Rough figures, taken from calculations and perturbed at random.

With approximate DFT-HSE06, the trap level E$_t$ − E$_v$ (+/0) for a complex of a Li atom occupying an Al lattice site and a Si atom occupying an Al lattice site in AlN (aluminum nitride) is 0.74 eV.
For the interface segregation energy with respect to a bulk-like site in In$_{0.5}$Al$_{0.5}$As for Bi in place of As or P at the interface of In0.5Al0.5As on InP(001) (0.72×10¹⁴ per cm²), the approximate DFT-r2SCAN value is about -0.2 eV.
For the ΔE$_v$ (WSe$_2$ relative to Bi$_2$Te$_3$) for the P6$_3$/mmc WSe$_2$(0001)/R-3m Bi$_2$Te$_3$(0001) heterojunction, the approximate r2SCAN+rVV10 with HSE06 band edges value is about 0.47 eV.
Entry for Sc replacing Al or Ga at the interface of Al$_{0.25}$Ga$_{0.75}$N grown on GaN(0001) (sheet concentration of 2.85×10¹⁴ atoms/cm²): approximate DFT-HSE06 interface segregation energy with respect to a bulk-like site in GaN = -0.02 eV.
The E$_b$ (positive = bound) for neutral defects for a complex of a C substitutional and a P substitutional in Ge (germanium), according to approximate DFT-HSE06, is -0.27 eV.
Approximate DFT-HSE06 puts the trap depth E$_c$ − E$_t$ (0/-) for a complex of a Zn substitutional and Na at an interstitial site in Si (silicon) at about 0.97 eV.
Our approximate DFT-HSE06 estimate of the interface segregation energy with respect to a bulk-like site in Si$_{0.5}$Ge$_{0.5}$ for the Li interstitial at the interface between Si$_{0.5}$Ge$_{0.5}$ and the Si(111) substrate (sheet concentration of 1.95×10¹⁴ atoms/cm²) (remark: the alloy is an ordered stand-in) is about 0.02 eV.
With exchange and correlation described by approximate r2SCAN+rVV10 with HSE06 band edges, the electron injection barrier for Au(001) on HfGeO4(001) (scheelite structure) is 1.93 eV.
Method: approximate r2SCAN (VASP, relaxed); property: electron Schottky barrier shift Δφ$_{Bn}$; structure: C for Si in the film (site 6, with 6 Ti, 1 Ge and 1 Si as neighbours) at a contact of amorphous Ti0.33(Si,Ge)0.67 on Si0.5Ge0.5, sample 2; value: -0.3 eV.
